Estimated by a model fitted to DFT

Crystal  Functional  Remark  Work of separation [J/m²]
potassium sulfate (100) on barium magnesium niobate (0001)  ML-estimated r2SCAN+rVV10  -  1.04
I4/mmm Ba2ZnN2(001) on Fm-3m Ba2MgWO6(100)  ML-estimated r2SCAN+rVV10  -  2.96
hafnium diboride (10-11) on Nb4AlC3 (0001)  ML-estimated r2SCAN+rVV10  -  4.45
beryllium (0001)/β-NaFeO2-type lithium gallate (100) interface  ML-estimated r2SCAN+rVV10  this method failed a lab check: a work of adhesion's change between two substrates  1.8
LiPd (10-10) on silicon (100)  ML-estimated r2SCAN+rVV10  this method failed a lab check: work of separation  3.12
Fm-3m CaF2(110) on P-3m1 BaMg2As2(0001)  ML-estimated r2SCAN+rVV10  -  1.01
iron rhodium (100) on dimolybdenum nitride (001)  ML-estimated r2SCAN+rVV10  -  4.63
Pnma ZrGe(110) on Fm-3m Rb2Se(110)  ML-estimated r2SCAN+rVV10  this method failed a lab check: work of separation  1.07
cubic strontium zirconate (110) on RbErS2 (10-14)  ML-estimated r2SCAN+rVV10  -  0.84
Sc5Si3 (10-10) on bismuth scandate (010)  ML-estimated r2SCAN+rVV10  this method failed a lab check: work of separation  3.84
magnesium (0001) on silver zinc tin sulfide (103)  ML-estimated r2SCAN+rVV10  this method failed a lab check: work of separation  1.37
Sc4C3 (110) on RbErS2 (10-14)  ML-estimated r2SCAN+rVV10  -  1.28
R32 Ni3S2(10-11) on Pm-3m Sc3InN(100)  ML-estimated r2SCAN+rVV10  -  2.45
CoSn (0001) on indium antimonide (111)A  ML-estimated r2SCAN+rVV10  this method failed a lab check: work of separation  2.37
LaRh2 (111) on zirconium dodecaboride (111)  ML-estimated r2SCAN+rVV10  -  4.6
P63/mmc Nb2GaC(0001) on P4/nmm Bi2OS2(001)  ML-estimated r2SCAN+rVV10  this method failed a lab check: work of separation  3.23
PtSn (10-11) on vanadium (110)  ML-estimated r2SCAN+rVV10  -  3.69
hexagonal yttrium disilicide (10-10) on bismuth (0001)  ML-estimated r2SCAN+rVV10  -  0.59
I4/m Hf5Te4(110) on Pm-3m MgAg(100)  ML-estimated r2SCAN+rVV10  -  1.17
tantalum digermanide (10-11) on LaRh (001)  ML-estimated r2SCAN+rVV10  -  2.68
cubic lanthanum (100) on dysprosium chloride (001)  ML-estimated r2SCAN+rVV10  this method failed a lab check: work of separation  1.45
P-3m1 NiTe2(0001) on P-3m1 Er2O2Se(0001)  ML-estimated r2SCAN+rVV10  this method failed a lab check: work of separation  0.53
Pm-3m ZrRu(110) on I4/mmm NbPd3(101)  ML-estimated r2SCAN+rVV10  -  4.74
dimolybdenum nitride (100) on LaRh (001)  ML-estimated r2SCAN+rVV10  -  2.72
niobium arsenide (103) on indium monotelluride (111)  ML-estimated r2SCAN+rVV10  -  1.17
Im-3m Mo(111) on P63mc MgTe(10-10)  ML-estimated r2SCAN+rVV10  this method failed a lab check: work of separation  1.84
niobium arsenide (001) on V2B3 (010)  ML-estimated r2SCAN+rVV10  -  4.57
dysprosium dihydride (111) on CoGa (110)  ML-estimated r2SCAN+rVV10  -  2.17
cubic cadmium sulfide (110) on lanthanum fluorosulfide (001)  ML-estimated r2SCAN+rVV10  -  0.71
TaIr3 (100) on zinc germanium phosphide (100)  ML-estimated r2SCAN+rVV10  this method failed a lab check: work of separation  3.59
barium selenide (100) on silver metagermanate (001)  ML-estimated r2SCAN+rVV10  -  1.16
R-3m Bi2Te3(0001) on P-3m1 BaMg2P2(0001)  ML-estimated r2SCAN+rVV10  -  0.54